Estimates only: a machine-learned model predicted what each named method would give, and no value below is a calculation or measurement. Some random noise has been added.

Evaluating the binding energy (energy released when two neutral defects form a neutral pair) for one Ta atom in place of a host Si atom as a nearest neighbour of Mg on the Si sublattice in silicon with ML-HSE06 gives 2.9 eV.
The ML-HSE06 defect-defect binding energy for one Bi atom in place of a host Ge atom next to Bi occupying one Ge site in SiGe, ordered as zinc blende (the real alloy is random) (remark: all defects neutral) is about 0.2 eV.
When a defect pair in SiGe with Pd substituting for Ge next to a single Sn atom replacing Ge (remark: all defects neutral) is treated with ML-HSE06, the defect-pair binding energy is -0.16 eV.
System: a monovacancy with three N substituted in its first shell in Ge (Fd-3m) with one Ru atom in an interstitial position attached (remark: all defects neutral); functional: ML-HSE06; interstitial-to-cluster binding energy: 1.2 eV.
